Output of a DFT surrogate for possibly hypothetical materials.

ML-r2SCAN with hybrid band edges run on a-As₀.₇Hf₀.₃O₂.₃₅ on GaN (remark: a learned potential made the glass; this method failed a lab check) finished: conduction-edge offset (As₀.₇Hf₀.₃O₂.₃₅ relative to GaN) = 1.84 eV
ML-r2SCAN+rVV10 with HSE06 band edges run on P42/nmc ZrO2(001) on P21/c TaON(11-1) finished: valence band offset E_v(ZrO₂) − E_v(TaON) = -1.86 eV
ML-r2SCAN on a learned potential's paths run on CrAsS [No. 62], S vacancy migration, path: the easiest finished: migration barrier E_m = 1.84 eV
ML-r2SCAN+rVV10 run on a-(Ta₂O₅)₀.₇₂(B₂O₃)₀.₂₂(Al₂O₃)₀.₀₆ (remark: a learned potential made the glass) finished: density = 6.37 g/cc
an ML model of a dielectric-dependent hybrid + SOC run on Sr₀.₅Pb₀.₅SnO₃/SrHfO₃, strained to SrTiO₃ (001) (remark: this method failed a lab check) finished: conduction band offset E_c(SrHfO₃) − E_c(Sr₀.₅Pb₀.₅SnO₃) = 1.93 eV
ML-HSE06 + SOC run on HgSe/Hg₀.₂₅Zn₀.₇₅Te, strained to Zn₀.₇₅Cd₀.₂₅Te (001) (remark: this method failed a lab check) finished: conduction band offset E_c(Hg₀.₂₅Zn₀.₇₅Te) − E_c(HgSe) = 1.50 eV
ML-r2SCAN+rVV10 run on GaZnSbSe [No. 29], (1 5 0) face finished: specific surface energy = 0.56 J/m²
ML-r²SCAN run on TaBi₂CsO₆ [No. 205] finished: estimated E_gap = 3.31 eV
ML-r2SCAN+rVV10 run on a-Ge₁₆As₅₃Te₂₄S₇ (remark: a learned potential made the glass) finished: E_form = 0.08 eV per atom
ML-r2SCAN+rVV10 with HSE06 band edges run on Co (0001) bonded to baddeleyite-type HfO₂ (001) finished: Schottky barrier Φ_n = 1.80 eV
ML-r2SCAN on a learned potential's paths run on BH₆NOF₄ [No. 2], B vacancy migration, ion charge: 3, path: the easiest finished: migration barrier E_m = 1.36 eV
ML-r2SCAN+D4 run on Cr3Fe3Te8Se4 [Pm] finished: shear modulus of elasticity = 16.4 GPa